Calculated results with some random noise added

Within approximate HSE06, the +4 state of interstitially diffusing Sn in TiO2 in I41/amd (anatase) (remark: In r2SCAN a form with the displaced host atom further from the guest, or the host further rearranged, lies up to 0.2 eV below the lowest compact form) is found to have a migration enthalpy (in all three dimensions) of 1.5 eV. Within approximate r2SCAN, vacancy-mediated Ta_Zr (V_Zr partner) in rock-salt ZrN is found to have an energy barrier for diffusion (excluding formation) (in all three dimensions) of 4.52 eV. Within approximate r2SCAN, Pd on interstitial sites in the +2 charge state in ZrSiO4 (zircon-type) is found to have a hopping barrier for long-range diffusion (along [0 0 1]) of 0.81 eV. Within approximate HSE06, mobile interstitial Mn, q = +2 in LiTaO3 (rhombohedral, unpaired electrons: 5) is found to have a diffusion barrier (in all three dimensions) of 2.07 eV.